Machine-learning estimates, not calculations

monoclinic Ga2O3, nearest-neighbor pair of interstitial oxygen and a nickel atom at an interstitial site by ML-HSE06 => complex binding energy with E_F at mid-gap 0.3 eV
4H-SiC, F_C substitution beside a Cl_C substitution by ML-estimated HSE06 (remark: shallow levels aren't counted) => ε(+3/+2) measured down from the conduction band edge 1.64 eV
diamond cubic Si, first-neighbour pair formed by Si at an interstitial site and an interstitial Cr atom by surrogate HSE06 => binding energy for Cr_i(+1) + Si_i(0) → Cr_i–Si_i(+1) 1.56 eV
wurtzite GaN (P63mc), one Ga atom in an interstitial position directly beside one Ga atom in an interstitial position by surrogate HSE06 => pair binding energy at total charge +4 -1.01 eV
Hf0.5Zr0.5O2 in hafnia's polar orthorhombic form, with Hf and Zr in alternate (001) planes, sulfur atom occupying an oxygen site paired with a Hf_i interstitial by ML-estimated HSE06 => stabilization energy of the pair in S_O(+2) + Hf_i(+4) → S_O–Hf_i(+6) -0.6 eV
θ-Al2O3, 1NN complex of substitutional C on the O site with a single Zr atom replacing Al by ML-estimated HSE06 => E_B (neutral) 2.72 eV
monoclinic HfO2, Lu_Hf-Mg_Hf complex by ML-estimated HSE06 => pair binding energy at total charge -3 -0.33 eV
AlAs (F-43m), F migration by the vacancy mechanism, zinc-blende, on As's site, paired with a vacancy of As, charge -1 by ML-predicted HSE06 => long-range migration barrier 2.62 eV
monoclinic ZrO2 (P21/c), single Ca atom replacing Zr paired with As occupying one O site at nearest-neighbour distance by surrogate HSE06 => binding energy for As_O(-1) + Ca_Zr(-2) → As_O–Ca_Zr(-3) -0.34 eV
tetragonal GeO2, Ga occupying one Ge site and the S-on-O substitution side by side by surrogate HSE06 => binding energy in the neutral charge state 1.26 eV
bulk 2H-WSe2, Ga on W's site next to Ga on W's site by estimated HSE06 (remark: shallow levels aren't counted) => thermodynamic charge transition level (-2/-3) from the valence band 1.24 eV
wurtzite AlN, nearest-neighbour configuration of substitutional K on the Al site and Ge substituting for Al by ML-HSE06 => binding energy (positive if they attract) (between neutral defects) 4.47 eV
cubic BN, Nb in place of one B atom paired with the B vacancy by estimated HSE06 (remark: shallow levels aren't counted) => ε(0/-1) above the valence band maximum 2.82 eV
ZnO (P63mc), +1 state of vacancy-assisted P on O sites (with V_O), wurtzite by surrogate r2SCAN => rate-limiting migration barrier 1.99 eV
zircon-type HfSiO4, single Mg atom replacing Si and the Ti_Hf substitutional defect on neighbouring sites by ML-HSE06 (remark: shallow levels aren't counted) => transition level above valence band (-1/-2) 1.59 eV
c-In2O3, complex of As at an In site and Si replacing an In atom by surrogate HSE06 (remark: shallow levels aren't counted) => thermodynamic charge transition level (+3/+1) from the valence band 2.06 eV